AgAl2F15Na2Pb2 (P21/c)
functional: ML-r2SCAN meta-GGA
me*: 5.5 m_e

BrNbO3S (Pnma)
functional: ML-r2SCAN meta-GGA
me*: 1.93 m_e

O10Si2Sr3Tm2 (Cmce)
functional: ML-r2SCAN meta-GGA
me*: 0.51 m_e

BrCl4K5 (C2/m)
functional: ML-r²SCAN+rVV10
me*: 0.45 m_e

Ba7Se3Te4 (Pmmm)
functional: ML-r²SCAN+rVV10
me*: 0.44 m_e

Ca2FFeHfO9Si2 (P-1)
functional: ML-r2SCAN meta-GGA
me*: 31 m_e

La2O8PuTl (P2/m)
functional: ML-r2SCAN meta-GGA
me*: 3.6 m_e

AlGa2InO6 (P21/m)
functional: ML-r2SCAN meta-GGA
me*: 0.30 m_e

O4SnTi (P21/c)
functional: ML-r2SCAN meta-GGA
me*: 1.13 m_e

Cu9Fe3Mg8O27Sb4 (P1)
functional: ML-r²SCAN+U
me*: 3.6 m_e

RbK2OI (P4/mmm)
functional: ML-r²SCAN+rVV10
me*: 0.35 m_e

H17C22Br2N5 (P-1)
functional: ML-r²SCAN+rVV10
me*: 7.5 m_e

Be3F4O (Cc)
functional: ML-r2SCAN meta-GGA
me*: 0.66 m_e

BiIrO6Sr2 (P21/c)
functional: ML-HSE06 hybrid DFT
me*: 2.25 m_e

O6PoRa2Ti (Fm-3m)
functional: ML-r2SCAN meta-GGA
me*: 1.19 m_e

C20H14Cl2 (P1)
functional: ML-r²SCAN+rVV10
me*: 4.2 m_e